Compound; Space group; Case; Method; Remark; Result
Al0.1875Ga0.8125As/In0.1875Al0.5Ga0.3125As0.4375P0.5625 on GaP(001); -; -; ML-HSE06 + SOC; this method failed a lab check; band offset VBM(Al₀.₁₈₇₅Ga₀.₈₁₂₅As) − VBM(In₀.₁₈₇₅Al₀.₅Ga₀.₃₁₂₅As₀.₄₃₇₅P₀.₅₆₂₅) 0.47 eV
monoclinic Zr₄Sc₃Mn₂Cu₃Ge₈; C2/m, monoclinic; -; ML-r2SCAN meta-GGA; -; shear modulus 77 GPa
monoclinic Sr₂Ca₃In₆Pt₆Au; Pm, monoclinic; -; ML-r2SCAN meta-GGA; -; shear modulus 25.0 GPa
cubic Cu₃Au(110) on cubic YN(100); -; -; ML-r2SCAN+rVV10 with HSE06 band edges; this method failed a lab check; electron injection barrier -0.13 eV
hexagonal InN(112̄0)/tetragonal PbTiO₃(100) interface; -; -; ML-r2SCAN+rVV10; this method failed a lab check; separation work 2.04 J/m²
P21/m Nb2Se3(10-1) on P-3m1 Ge2As2Te5(0001); -; -; ML-r2SCAN+rVV10 with HSE06 band edges; this method failed a lab check; electron injection barrier 0.28 eV
trigonal NaBaYBr₆; P3̄1c, trigonal; vacant Br site; ML-DD-RSH-CAM; further charges may be stable; (0/1−) thermodynamic transition level above the valence band edge 6.27 eV
monoclinic Se₁₂H₈MgPa₄O₂; P2₁/c, monoclinic; -; ML-r2SCAN+rVV10; -; electron band mass 22.1 m_0
triclinic RhNbF₈; P1̄, triclinic; substitutional N impurity at the Rh site, growth conditions giving the lowest defect formation energy; ML-r2SCAN with HSE06 band edges; further charges may be stable; defect formation energy at mid-gap 3.22 eV
Sc4As3Se; R-3m; -; ML-r2SCAN meta-GGA; -; K_0 90 GPa
orthorhombic CaSn₂S₄; Pnma, orthorhombic; -; ML-r2SCAN+rVV10; -; shear modulus 16.9 GPa
orthorhombic Zr₃Rh₂Si₃; Cmcm, orthorhombic; -; ML-r2SCAN meta-GGA; -; plasma frequency ω_p 3.06 eV